Please note that all values here are machine-learned estimates of the indicated method's results, not actual calculations or measurements. Some random noise has been added.

The relaxed separation work (lower of the values for leaving the impurity on the film or on the substrate) obtained with ML-predicted r²SCAN+rVV10 for Cr(110) on NaF(001) with C at a coverage of 0.60 ML where the two meet (remark: this method failed a lab check: a work of adhesion's change between two substrates) is 0.5 J/m^2.
The ML-predicted HSE06 functional places the binding energy (positive if they attract) (between neutral defects) for the (V_In + O_i) complex in InP at 1.4 eV.
Going by ML-predicted r2SCAN, the relaxed film-substrate work of separation for the Ir(111)/RuB₂(110) boundary decorated with 7.6 F atoms per square nanometre (remark: not checked against measurements) should be 0.1 J/m^2.
Note on a Ta–Au defect pair (Ta_Si–Au_i) in zinc-blende GeSi (F-43m, ordered mixed crystal): binding energy E_b for neutral pair from neutral constituents (positive = bound) with ML-predicted HSE06 is about 3.68 eV.
We report the ML-predicted HSE06 binding energy (positive if they attract) (between neutral defects) for a palladium-on-germanium substitution complexed with an interstitial vanadium atom in zinc-blende Si0.5Ge0.5 (F-43m, alloy with ordered site occupancy) as about 2.17 eV.
Here the work of separation (relaxed, with the impurity staying on whichever surface gives the lower energy) for the W(110)-on-N-terminated tungsten carbide-structured TaN(101̄2) interface carrying 7.0 atoms/nm² of H (remark: this method has passed no lab check, and failed one on pairs that react) is given by ML-predicted r²SCAN+rVV10 as about 3.0 J/m^2.
Question: For a vacancy of Ga next to Nb on Ga's site in wurtzite GaN (P63mc), what is the E_bind (isolated defects minus complex) for neutral defects in ML-predicted HSE06? Answer: 4.1 eV.
If you need the Eb for neutral defects (energy cost of separating the pair) for interstitial Na next to interstitial W in HfZrO4 (Pc, an ordered alloy), ML-predicted HSE06 gives 0.3 eV.
For the Be(0001)-on-Ti-terminated TiB₂(0001) interface carrying Cl at 6.3 atoms per nm² (remark: this method has passed no lab check, and failed one on pairs that react), the work of separation (relaxed separated slabs minus the joined interface, per unit area, with the impurity on its preferred side) expected from ML-predicted r²SCAN+rVV10 is 0.4 J/m^2.
Question: For an Ag–As defect pair (Ag_Ge–As_O) in α-quartz GeO2 (P3121, trigonal), what is the binding energy (positive if they attract) (between neutral defects) in ML-predicted HSE06? Answer: about 4.5 eV.
The ML-predicted r²SCAN+rVV10 data give the relaxed separation work (lower of the values for leaving the impurity on the film or on the substrate) for In(101)/ScB₂(101̄1) with B at 13.1 atoms per nm² between film and substrate (remark: this method has passed no lab check, and failed one on pairs that react) as about 1.4 J/m^2.
The table lists the ML-predicted HSE06 pair binding energy (energy of the isolated neutral defects minus that of the neutral pair) for the Li_W substitutional defect immediately neighbouring an extra Cu atom on the monolayer in ML WS₂ as 2.55 eV.
Note on TiAl(101) in contact with tetragonal zirconia-structured HfO₂(101) across an interface containing N at 1/3 monolayer coverage (remark: this method failed a lab check: a work of adhesion's change between two substrates): relaxed work of separation (impurity left on the energetically preferred surface) with ML-predicted r²SCAN+rVV10 is 1.8 J/m^2.
Checked the ML-predicted r2SCAN interfacial segregation energy for an interface between Gd₅Si₃ and Ge(111) containing Li at an interstitial site (remark: an idealized interface) and got about -0.8 eV.
The table lists the ML-predicted HSE06 complex binding energy (positive means attraction) for neutral defects for Re at a substitutional site adjacent to interstitial Pt in diamond-cubic Ge as about 1.3 eV.
Within ML-predicted r²SCAN+rVV10, the relaxed separation energy per unit area for Hf-terminated HfB₂(0001) coated with CoAl(110), with 0.25 ML of B at the boundary (remark: this method has passed no lab check, and failed one on pairs that react) comes to about 4.97 J/m^2.
We consider the Co_i-F_i associate in zincblende Si0.5Ge0.5 (ordered arrangement of the alloy atoms), for which the ML-predicted HSE06 E_bind for neutral pair from neutral constituents (isolated defects minus complex) is 0.6 eV.
